Machine-learning estimates, not calculations

Calculations on the nearest-neighbour configuration of a single As atom replacing N and substitutional S on the N site in w-AlN with surrogate HSE06 (remark: shallow levels aren't counted) yield a transition level above valence band (+2/+1) of 0.98 eV.

Calculations on the Be_Zn-V_Zn pair in wurtzite ZnO in P63mc with ML-estimated HSE06 (remark: shallow levels aren't counted) yield a transition level for 0/-1 relative to the VBM of 0.77 eV.

With estimated HSE06, we obtain for the Al_Hf-B_Si pair in HfSiO4 in I41/amd (remark: shallow levels aren't counted) a 0/-1 thermodynamic level (from VBM) of 1.6 eV.

Calculations on the complex formed by O-site C and vanadium at an interstitial site in α-alumina with estimated HSE (remark: shallow levels aren't counted) yield a transition level above valence band (+8/+7) of 0.19 eV.